# Machine-learning estimates for known or invented materials

Q: What does ML-r²SCAN give for Sr3CaO4 (space group Cm) (temperature: 300)?
A: The isotopically pure average lattice thermal conductivity at 300 K (r2SCAN, BTE) is 8.6 W/(m K).

Task: estimate the ML-r²SCAN result for NaSbI4 (space group C2/m) (for T = 300 K).
Answer: lattice thermal conductivity without isotope scattering 0.68 W/(m K)

Task: estimate the ML-r²SCAN result for ClScSe2 (space group C2/m) (for T = 300 K).
Answer: lattice thermal conductivity without isotope scattering 2.61 W/(m K)

Q: What does ML-r²SCAN give for TmScWO6 (space group P-31c) (for T = 300 K)?
A: The lattice thermal conductivity without isotope scattering is 5.9 W/(m K).

Task: estimate the ML-r²SCAN result for BaWO4 (space group Cmcm) (at 300 K).
Answer: lattice thermal conductivity without isotope scattering 3.3 W/(m K)

Q: What does ML-r2SCAN+U give for Sr2Co(SO3)3 (space group P-1) (for T = 300 K)?
A: The lattice thermal conductivity without isotope scattering is 1.37 W/(m K).

Q: What does ML-r²SCAN give for GaTiAsO6 (space group P21/c) (temperature: 300)?
A: The isotopically pure average lattice thermal conductivity at 300 K (r2SCAN, BTE) is 8.4 W/(m K).

Task: estimate the ML-r2SCAN+U result for CoPdRuO6 (space group P-31c) (for T = 300 K).
Answer: lattice thermal conductivity without isotope scattering 10.5 W/(m K)

Task: estimate the ML-r²SCAN result for AgVSnSe2S2 (space group Imm2) (for T = 300 K).
Answer: lattice thermal conductivity without isotope scattering 1.81 W/(m K)

Q: What does ML-r²SCAN give for Na2Ni3TiO6 (space group Cm)?
A: The isotopically pure average lattice thermal conductivity at 300 K (r2SCAN, BTE) is 7.5 W/(m K).

Task: estimate the ML-r²SCAN result for CuSc3O6 (space group C2/m).
Answer: isotopically pure average lattice thermal conductivity at 300 K (r2SCAN, BTE) 9.3 W/(m K)

Q: What does ML-r2SCAN+U+rVV10 give for Cs2MoBr2Cl4 (space group I4/mmm) (at 300 K)?
A: The lattice thermal conductivity without isotope scattering is 0.60 W/(m K).

Task: estimate the ML-r²SCAN result for Sr2Ca3Sn2Te5Ru2 (space group C2) (temperature: 300).
Answer: isotopically pure average lattice thermal conductivity at 300 K (r2SCAN, BTE) 0.98 W/(m K)

Q: What does ML-r²SCAN give for Zn2BeO3 (space group P63mc) (for T = 300 K)?
A: The lattice thermal conductivity without isotope scattering is 24.3 W/(m K).

Q: What does ML-r2SCAN+rVV10 give for C20H25NO4 (space group P1)?
A: The isotopically pure average lattice thermal conductivity at 300 K (r2SCAN, BTE) is 1.38 W/(m K).

Task: estimate the ML-r2SCAN+rVV10 result for Cu6TaNbS8 (space group P-4m2) (at 300 K).
Answer: lattice thermal conductivity without isotope scattering 4.5 W/(m K)

Task: estimate the ML-r²SCAN result for CsKAl2Cu2Te8 (space group P1) (at 300 K).
Answer: lattice thermal conductivity without isotope scattering 0.33 W/(m K)

Task: estimate the ML-r2SCAN+rVV10 result for Sn3As2Te2S4 (space group R-3m) (temperature: 300).
Answer: isotopically pure average lattice thermal conductivity at 300 K (r2SCAN, BTE) 1.14 W/(m K)

Task: estimate the ML-r²SCAN result for CdMg4O5 (space group I-4m2) (at 300 K).
Answer: lattice thermal conductivity without isotope scattering 24.5 W/(m K)

Task: estimate the ML-r2SCAN+U result for Y2FeAlO6 (space group R3) (at 300 K).
Answer: lattice thermal conductivity without isotope scattering 5.6 W/(m K)

Task: estimate the ML-r²SCAN result for Al32O47 (space group P2).
Answer: isotopically pure average lattice thermal conductivity at 300 K (r2SCAN, BTE) 20.5 W/(m K)

Task: estimate the ML-r2SCAN+rVV10 result for HfPWCl7 (space group P63/m) (for T = 300 K).
Answer: lattice thermal conductivity without isotope scattering 0.86 W/(m K)

Task: estimate the ML-r²SCAN result for Cd3Te2O (space group Cc).
Answer: isotopically pure average lattice thermal conductivity at 300 K (r2SCAN, BTE) 1.88 W/(m K)

Task: estimate the ML-r²SCAN result for Ag2HgGeS4 (space group Pmn21) (for T = 300 K).
Answer: lattice thermal conductivity without isotope scattering 0.41 W/(m K)